Machine-learning estimates, not calculations

We ran estimated r²SCAN on S migration by the interstitial mechanism in C (Fd-3m) (diamond-cubic, charge -2) and found that its migration barrier is 4.07 eV. We ran surrogate HSE06 on vacancy-assisted diffusion of substitutional Re on C sites in CSi (F-43m, #216) (3C, charge state -2) and found that its migration barrier is 4.23 eV. We ran ML-r²SCAN on migration of the Mo interstitial in O2Zr (P42/nmc, #137) (tetragonal, charge state 0) and found that its migration barrier is 1.84 eV. We ran estimated r²SCAN on migration of the Mn interstitial in GaP (F-43m, #216) (zinc-blende, charge state +1) and found that its migration barrier is 0.59 eV.